Learned estimates of DFT results for known or invented materials (not calculations):

Calculations on a PtCoO2(0001) [R-3m]/As2Te3(201) [C2/m] Schottky contact with ML-r²SCAN+rVV10 with HSE06 band edges (remark: this method failed a lab check) yield a barrier height ΦBp of 0.43 eV.
Calculations on Zn2MnSc8 (space group #12) with ML-r²SCAN (remark: probably metallic, and in good metals electrons carry most of the heat) yield a glass limit of κ_lat of 0.788 W/m·K.
Calculations on RhNi2Co (space group #109) with ML-r²SCAN yield an ε″(633 nm) of 29.5.
With ML-r²SCAN, we obtain for Si3Sn25Ru2 (space group #46) an energy of the lowest-lying plasmon of 14.1 eV.